Approximate values from a learned model for real and hypothetical materials.

[ML-r²SCAN] Tc5Si3C (P63/mcm): room-temperature resistivity = 100 μΩ-cm
[ML-r²SCAN+rVV10] P21/c La2Si2O7(011) on R-3m Bi2Te2S(0001), fit 2 (remark: this method failed a lab check): work of interfacial separation = 0.31 J/m^2
[ML-r²SCAN+rVV10] B7H5ClN2S (P-1): predicted bandgap energy = 3.36 eV
[ML-r²SCAN] Ca3GeO (Pnma): shear modulus = 47.4 GPa
[ML-RPBE] MnNiIrSn(110) surface (F-43m): E_ads of CO (RPBE) = -1.52 eV
[ML-r²SCAN] hafnium disilicide/gallium antimonide (100) Schottky contact: interfacial energy γ = 0.61 J/m^2
[ML-r²SCAN] La3CdCN2(331) surface (P-43m): work function φ = 2.27 eV
[ML-r²SCAN] nickel triphosphide/gallium nitride (000-1) Schottky contact: interfacial energy γ = 1.56 J/m^2
[ML-r²SCAN+rVV10] Ce3Sm2Cu5Se10 (P2_1/c): isotopically pure average lattice thermal conductivity at 300 K (r2SCAN, BTE) = 0.82 W/(m K)
[ML-r²SCAN+rVV10] C14H15ClN2O (Immm): electron effective mass = 5.3 mₑ
[ML-HSE06 with spin-orbit coupling where it matters, averaged at 300 K, over all directions] LiCaAs (Pnma): average hole effective mass (HSE06) = 0.39 mₑ
[ML-r²SCAN with HSE06 band edges] lutetium monosilicide/In2AsP (001) Schottky contact (remark: this method failed a lab check): Ec − EF at the interface = -0.23 eV
[ML-r²SCAN] Lu2Hf2O7 (I4_1/a): electron effective mass = 0.63 mₑ
[ML-r²SCAN and HSE06] SnMoO4 (I4_1md): static dielectric constant = 16.7
[ML-r²SCAN with HSE06 band edges] Sr7Zr(BO3)6 (R-3), point defect Ca_Zr, at the chemical potential limit most favorable to the defect (remark: further charges may be stable): formation energy with the Fermi level at midgap = -0.74 eV
[ML-r²SCAN] Sr5Hf2O12 (P-3m1) (remark: without LO-TO splitting): highest-frequency Γ mode without LO–TO splitting = 983 1/cm